Surrogate-model predictions for materials that may not exist (not first-principles results)

| Formula | Space group | Method | Negative ratio of transverse to axial strain |
|---|---|---|---|
| BaAgSeF | No. 129 | ML-DFT-r2SCAN | 0.299 |
| Y4SiF2Se | No. 10 | ML-r2SCAN+rVV10 | 0.258 |
| Y4ZnCu5 | No. 123 | ML-DFT-r2SCAN | 0.325 |
| SrTaRh2Al | No. 119 | ML-DFT-r2SCAN | 0.377 |
| BaSrO3 | No. 160 | ML-r2SCAN+U | 0.305 |
| La7ErBi21Te42S2 | No. 160 | ML-DFT-r2SCAN | 0.310 |
| Sr2Mn2SnO8 | C2/m | ML-r2SCAN+U | 0.322 |
| CsSc9AuS2O23 | P-1 | ML-DFT-r2SCAN | 0.314 |
| Co5MnIr8 | F-43m | ML-DFT-r2SCAN | 0.295 |
| Ag6TiMoSe8 | No. 62 | ML-DFT-r2SCAN | 0.359 |
| BaCd2O3 | No. 164 | ML-DFT-r2SCAN | 0.341 |
| Mg2CuGeBi | No. 194 | ML-DFT-r2SCAN | 0.338 |
| Ba3Sr5MnSn7O24 | No. 8 | ML-r2SCAN+U | 0.252 |
| La11In6Ni2Ag8Sn | No. 36 | ML-DFT-r2SCAN | 0.338 |
| Mn2Fe3Al4 | No. 1 | ML-DFT-r2SCAN | 0.273 |
| FeAl2TiN4 | No. 156 | ML-DFT-r2SCAN | 0.289 |
| RhZr2IrAu2Al3 | No. 38 | ML-DFT-r2SCAN | 0.327 |
| N9H15YO12 | No. 9 | ML-r2SCAN+rVV10 | 0.329 |
| C8H14F3PS | No. 4 | ML-r2SCAN+rVV10 | 0.302 |
| Y2Mo2C3 | No. 12 | ML-DFT-r2SCAN | 0.254 |
| Eu2FeZrSe5 | No. 36 | ML-r2SCAN+rVV10 | 0.264 |
| Cs2Ge2O5 | C2/c | ML-r2SCAN+rVV10 | 0.305 |
| Y3RuPt2La2Sn | No. 38 | ML-DFT-r2SCAN | 0.358 |
| ZnAl3Sb3 | No. 194 | ML-DFT-r2SCAN | 0.311 |